A fitted model's guesses.

| crystal | symmetry | theory | result |
|---|---|---|---|
| Sc2RuPdC | P4/mmm | ML-r2SCAN meta-GGA | plasma energy ħω_p 4.87 eV |
| cobalt monocarbide (CoC) | Fm-3m | ML-r2SCAN meta-GGA | r2SCAN plasma frequency 6.00 eV |
| YNi2Si2 | I4/mmm | ML-r2SCAN meta-GGA | plasma energy ħω_p 5.10 eV |
| K5Mn6Mo2S14 | R-3m | ML-r2SCAN meta-GGA | plasma energy ħω_p 0.88 eV |
| CrTi3O8 | Pmmm | ML-r2SCAN meta-GGA | plasma energy ħω_p 0.83 eV |
| Sr2AlO3 | Immm | ML-r2SCAN meta-GGA | plasma energy ħω_p 2.16 eV |
| Ca4Pd2ZnAl | R-3m | ML-r2SCAN meta-GGA | plasma energy ħω_p 4.65 eV |
| Zn15Fe13Ag3Pd12Pt3 | Pm | ML-r2SCAN meta-GGA | plasma energy ħω_p 4.25 eV |
| Zr4Sc6V3BiC8 | R-3m | ML-r2SCAN meta-GGA | plasma energy ħω_p 2.25 eV |
| YPtGaGe2 | I-4m2 | ML-r2SCAN meta-GGA | plasma energy ħω_p 3.77 eV |
| Bi8AgSn3Te4 | R-3m | ML-r²SCAN+rVV10 | plasma energy ħω_p 5.16 eV |
| Mn2Fe5Ni3Ge2N4 | C2 | ML-r2SCAN meta-GGA | plasma energy ħω_p 1.69 eV |
| Hf9Zr2Si9S4 | Pmmn | ML-r2SCAN meta-GGA | plasma energy ħω_p 3.21 eV |
| Mg3Zr3Cu2Ge3Pd16 | C222 | ML-r2SCAN meta-GGA | plasma energy ħω_p 3.33 eV |
| Ni5PtAl2 | Cmmm | ML-r²SCAN, from the Fermi surface | mean plasma energy ħω_p 3.59 eV |
| Y2MnSn2 | P4/mbm | ML-r2SCAN meta-GGA | plasma energy ħω_p 2.19 eV |
| W4Cr3 | C2/m | ML-r2SCAN meta-GGA | plasma energy ħω_p 4.40 eV |
| Cu16Pd3Au3Se30 | Pmmm | ML-r2SCAN meta-GGA | plasma energy ħω_p 2.37 eV |
| Au2GaSn | Pmmn | ML-r2SCAN meta-GGA | plasma energy ħω_p 6.94 eV |
| Ta12Ga6Co7B3C3 | I4mm | ML-r2SCAN meta-GGA | plasma energy ħω_p 1.93 eV |
| MnFe2CuPd2Pt2 | P-3m1 | ML-r2SCAN meta-GGA | plasma energy ħω_p 4.99 eV |
| Mg4ZnIn3 | P4/mmm | ML-r2SCAN meta-GGA | plasma energy ħω_p 8.75 eV |
| Ag5Sn2Hg2Se13 | P-3m1 | ML-r²SCAN+rVV10 | plasma energy ħω_p 2.05 eV |
| La4Ti6Al2Ni | R-3m | ML-r2SCAN meta-GGA | plasma energy ħω_p 2.00 eV |
| Yb8Si11 | Imm2 | ML-r2SCAN meta-GGA | plasma energy ħω_p 1.78 eV |
| Mg3Ni6Te3Pt5Rh4 | P-62m | ML-r2SCAN meta-GGA | plasma energy ħω_p 2.78 eV |
| ScHfNi4 | Pmmm | ML-r2SCAN meta-GGA | plasma energy ħω_p 4.01 eV |
| Cl4Ir7Hf6 | Im-3m | ML-r2SCAN meta-GGA | plasma energy ħω_p 2.36 eV |
| LaScSiPt2 | Pmmn | ML-r2SCAN meta-GGA | plasma energy ħω_p 3.08 eV |
| TaCu9Al2 | P4/mmm | ML-r2SCAN meta-GGA | plasma energy ħω_p 4.49 eV |
| Al2Pt9Pd | P4/mmm | ML-r2SCAN meta-GGA | plasma energy ħω_p 4.43 eV |
| BaNi5Sb3 | Cmcm | ML-r2SCAN meta-GGA | plasma energy ħω_p 2.56 eV |